# Machine-learning estimates for materials that may not exist

## GaNaSiO₄ (P6₃)
ML-r2SCAN meta-GGA results
longitudinal wave velocity: 5.7 km s⁻¹

## In₃Pt₂AuSc₃ (P6̄2m)
ML-r2SCAN meta-GGA results
longitudinal wave velocity: 4.3 km s⁻¹

## Mn₅AlZn₇Ge₃₂Rh₃₅ (Cmm2)
ML-r2SCAN meta-GGA results
longitudinal wave velocity: 5.3 km s⁻¹

## Al₅Pt₂La (Immm)
ML-r2SCAN meta-GGA results
longitudinal wave velocity: 5.1 km s⁻¹

## InEu₂ (I4/mcm)
ML-r2SCAN meta-GGA results
longitudinal wave velocity: 2.5 km s⁻¹

## Mn₂CaAs₂ (I4₁/acd)
ML-r2SCAN meta-GGA results
longitudinal wave velocity: 4.0 km s⁻¹

## Mo₂Ta₆Sc₄N₉ (P3̄m1)
ML-r2SCAN meta-GGA results
longitudinal wave velocity: 6.9 km s⁻¹

## Rh4IrGe (P4/mmm)
ML-r2SCAN meta-GGA results
longitudinal wave velocity: 5.7 km s⁻¹

## ordered Na₁.₅Li₀.₅Ta₄O₁₁ (Cc)
ML-r2SCAN meta-GGA results
longitudinal wave velocity: 6.0 km s⁻¹

## La₃P₂ (P3̄m1)
ML-r2SCAN meta-GGA results
longitudinal wave velocity: 3.8 km s⁻¹

## Sc2NbPd9 (P4/mmm)
ML-r2SCAN meta-GGA results
longitudinal wave velocity: 5.4 km s⁻¹

## Y₄Li₂Mg₃ (C2/m)
ML-r2SCAN meta-GGA results
longitudinal wave velocity: 4.5 km s⁻¹

## Sn₂Ag₂Y (I4/mmm)
ML-r2SCAN meta-GGA results
longitudinal wave velocity: 3.7 km s⁻¹

## Pd₂Ag₁₈GaZr₃ (P6̄m2)
ML-r2SCAN meta-GGA results
longitudinal wave velocity: 4.0 km s⁻¹

## MoRhYO₆ (P2₁/c)
ML-r2SCAN meta-GGA results
longitudinal wave velocity: 6.7 km s⁻¹

## Ir₁₃H₈Br₂O (C2/c)
ML-r²SCAN+rVV10 results
longitudinal wave velocity: 3.1 km s⁻¹

## ordered AgRh₂Sn₀.₅Ge₀.₅ (P4̄m2)
ML-r2SCAN meta-GGA results
longitudinal wave velocity: 4.8 km s⁻¹

## In₄Pd₂LaSr (Amm2)
ML-r2SCAN meta-GGA results
longitudinal wave velocity: 3.6 km s⁻¹

## CaBCrWO6 (P4mm)
ML-r²SCAN+U results
longitudinal wave velocity: 7.2 km s⁻¹

## Al₃MgNaH₁₂ (Imm2)
ML-r2SCAN meta-GGA results
longitudinal wave velocity: 5.5 km s⁻¹

## Au₃Co₁₁Be₆Ta₂ (P4/mmm)
ML-r2SCAN meta-GGA results
longitudinal wave velocity: 5.2 km s⁻¹

## LaTe₂Pd₂Sn₂ (R3̄m)
ML-r2SCAN meta-GGA results
longitudinal wave velocity: 3.1 km s⁻¹

## AlIrPtY₂ (Imm2)
ML-r2SCAN meta-GGA results
longitudinal wave velocity: 4.3 km s⁻¹

## Sn₂FeSc₄Mg₂ (P6̄2m)
ML-r2SCAN meta-GGA results
longitudinal wave velocity: 5.1 km s⁻¹

## Mo₆TbS₈ (R3̄)
ML-r2SCAN meta-GGA results
longitudinal wave velocity: 5.2 km s⁻¹

## ordered Hg₀.₅Zn₀.₅Te (Pna2₁)
ML-r²SCAN+rVV10 results
longitudinal wave velocity: 3.2 km s⁻¹

## Mg3Au2Al4 (C2/m)
ML-r2SCAN meta-GGA results
longitudinal wave velocity: 4.5 km s⁻¹

## Zn₃PtMg₂ (P6₃/mmc)
ML-r2SCAN meta-GGA results
longitudinal wave velocity: 4.7 km s⁻¹

## Nb₃MnZr₃Si₂ (P6̄2m)
ML-r2SCAN meta-GGA results
longitudinal wave velocity: 5.9 km s⁻¹

## ZnPdTi (P3̄m1)
ML-r2SCAN meta-GGA results
longitudinal wave velocity: 5.0 km s⁻¹

## Ni₂PtHf (Pmmn)
ML-r2SCAN meta-GGA results
longitudinal wave velocity: 4.6 km s⁻¹

## V₂Ti₃O₁₁ (P1̄)
ML-r²SCAN+U results
longitudinal wave velocity: 7.4 km s⁻¹